# Approximate values from a learned model for real and hypothetical materials (not simulated directly)

We ran ML-r2SCAN+rVV10 with HSE06 band edges on ZrCl2(0001) [R3m] with a Te(10-10) [P3121] overlayer and found that its valence offset (film less substrate) is -0.1 eV. We ran ML-r2SCAN with HSE06 band edges on the 4H-SiC(0001)–Mo3Si interface (remark: this method failed a lab check) and found that its electron barrier is 1.2 eV. When Cl substituting for S in SrS3 (P-421m) is calculated with ML-DFT-HSE06 (remark: further charges may be stable), the transition level above valence band (0/-1) is 1.2 eV. When Na2HoWO4(PO4) (Ibca) is calculated with ML-DFT-r2SCAN, the mean electron mass is 4 m_e. We ran ML-r2SCAN+rVV10 on Pb2Se2Te4S (P-3m1) and found that its bulk modulus is 33 GPa. When Ca2Mg4Co3B12Rh12 (P4/mmm) is calculated with ML-DFT-r2SCAN, the energy of formation is -0.6 eV/atom. When the (41-50) surface of In2(TeO3)3 (P63/m) (from the bulk band edges) is calculated with ML-DFT-HSE06, the ionization energy is 7.5 eV. When a Si3N4(10-10) [P31c]/BaTiO3(100) [P4mm] stack is calculated with ML-r2SCAN+rVV10 (remark: this method failed a lab check), the work of separation is 2.4 J/m². We ran ML-DFT-r2SCAN on Mg6O5Te (C2/m) and found that its mean lattice thermal conductivity with one isotope of each element at 300 K by the Boltzmann equation in r2SCAN is 6 W/(m K). When a (11-20)-oriented MnInMoF6 surface (P-31c) (from the bulk band edges) is calculated with ML-r2SCAN+U, the ionization energy is 5.7 eV. When ZrCr2Al4 (I4/mmm) is calculated with ML-DFT-r2SCAN, the estimated band gap is 0.0 eV. When LiBaCoF6 (P21/c) is calculated with ML-r2SCAN+U and HSE06, the static permittivity is 9. When the AuSn(10-10) [P63/mmc]/Li2AgSb(100) [F-43m] contact is calculated with ML-r2SCAN+rVV10 with HSE06 band edges (remark: this method failed a lab check), the electron barrier is 1.1 eV. When the (001) surface of GaAlSb2 (I-42d) (from the bulk band edges) is calculated with ML-r2SCAN+rVV10, the ionization energy is 4.8 eV. When the monolayer HfS2/IrTe2 interface is calculated with ML-r2SCAN+rVV10 with HSE06 band edges (remark: this method failed a lab check), the electron barrier is 0.3 eV. We ran ML-r2SCAN+rVV10 with HSE06 band edges on Ag vacancy in In2Ag7AsS11 (Cc) (remark: further charges may be stable) and found that its transition level above valence band (0/-1) is 0.1 eV. When LiTaOsGe (F-43m) is calculated with ML-DFT-r2SCAN, the mean electron mass is 0.4 m_e. We ran ML-r2SCAN+rVV10 on a dilute Fe impurity in Sn (R-3m) and found that its heat of solution from its element is 2.0 eV. When monolayer MoSe2 on CoSi2(110) is calculated with ML-r2SCAN+rVV10, the unrelaxed work of separation is 0.7 J/m². We ran ML-r2SCAN+U on a (100)-oriented Na2NiZrO4 surface (P2/c) and found that its surface energy is 0.8 J/m2. When AlCr2RhO6 (C2/c) is calculated with ML-DFT-HSE06, the energy of formation is -2.2 eV/atom. We ran ML-r2SCAN+rVV10 on monolayer SnS2 on Tl(10-10) and found that its unrelaxed work of separation is 0.5 J/m². We ran ML-DFT-r2SCAN on Pt and Ti on each other's sites in Ti2Pt (I4/mmm) (charge: 0) and found that its energy to exchange two nearby atoms is 2.1 eV. When LiNaO (P4/nmm) is calculated with ML-DFT-r2SCAN, the mean electron mass is 0.5 m_e.